ML-r2SCAN gives platinum dibromide (PtBr2) [No. 227] an enthalpy of formation of -0.27 eV per atom. ML-r2SCAN gives the (01-18) GaGeO2 surface [No. 166] a γ_surf of 0.60 J m⁻². ML-r²SCAN with HSE06 band edges predicts that Li_Mg in Mg2SbN3 [No. 36] (remark: further charges may be stable) has a charge-state transition level (+/0) referenced to the VBM of 0.47 eV. ML-HSE06 predicts that AgScSe2O8 [No. 12] has an optical permittivity ε_opt of 2.97. ML-r²SCAN+rVV10 gives C13H20Br2O5 [P1] an effective hole mass of 11.2 m0. ML-r2SCAN predicts that Cs2Ru(SO4)2·6H2O [No. 14] has an enthalpy of formation of -1.30 eV per atom. ML-r²SCAN+rVV10 predicts that the (011) surface plane of barium hexathiohypodiphosphate (Ba2P2S6) [No. 14] (from the bulk band edges) has a VBM depth below vacuum of 5.70 eV. ML-r²SCAN+rVV10 predicts that a dilute Si solute in tellurium (Te) [No. 166] has a solution energy relative to the elemental solute of 0.34 eV. ML-HSE06 gives Nb4TiPt3O12N4 [No. 1] (remark: without LO-TO splitting) a highest phonon wavenumber at q = 0 (without LO–TO splitting) of 973 1/cm. ML-r²SCAN with HSE06's shift predicts that glassy Ba9Sb91 (remark: a learned potential made the glass; this method failed a lab check) has a predicted optical band gap (Tauc) of 0.49 eV. an ML model of a dielectric-dependent hybrid + SOC predicts that β-Al0.75In0.5Ga0.75O3/β-In0.5Ga1.5O3 on β-Al0.5In0.25Ga1.25O3(010) (remark: this method failed a lab check) has a valence band offset Ev(first layer) − Ev(second layer) of 0.00 eV. ML-r2SCAN predicts that Au on AlAs (110) has an energy per unit interface area of 0.55 J m⁻². ML-r2SCAN predicts that TmYCs6S6 [No. 190] (at 300 K) has a lattice thermal conductivity without isotope scattering of 1.03 W/(m K). ML-r2SCAN gives Ni and Ba on each other's sites in Ni2Ba [No. 139] (charge: 0) a formation energy of a pair of neighbouring anti-site defects of 4.44 eV. ML-r2SCAN predicts that a dilute Al solute in bcc niobium metal has a solution energy relative to the elemental solute of -0.75 eV. ML-r²SCAN+rVV10 with HSE06 band edges gives rhombohedral LaSb5O12 (10-14) on top of cubic CuI (110) a valence band offset Ev(film) − Ev(substrate) of -2.56 eV. ML-r²SCAN+rVV10 gives I-42d MgSiAs2(001) on Pnnm In4Se3(010) (remark: this method failed a lab check) an interfacial work of separation of 0.69 J m⁻². ML-r2SCAN predicts that PtRu5 [No. 123] has a Drude plasma frequency of 7.56 eV. ML-r²SCAN+rVV10 gives the (001) BiSnInCa surface [No. 47] a γ_surf of 0.62 J m⁻². ML-r2SCAN predicts that Ag2Cu2W [No. 12] has a bulk elastic modulus of 152 GPa. ML-r²SCAN on a learned potential's paths gives Ca_i migration in Ca16Si17N34 [No. 216] (path: the easiest) a diffusion energy barrier of 1.32 eV. ML-r2SCAN predicts that the (211) TlNd3N surface [No. 221] has a γ_surf of 1.20 J m⁻². ML-r2SCAN gives the (210) Cu2C2Se3S surface [No. 31] a VBM depth below vacuum of 4.96 eV. ML-HSE06 + SOC predicts that the GaAs1−xSbx (x = 0.6875)/In0.125Al0.3125Ga0.5625As heterojunction on a (001) In0.3125Al0.6875As0.875P0.125 substrate (remark: this method failed a lab check) has a conduction band offset Ec(second layer) − Ec(first layer) of -0.16 eV.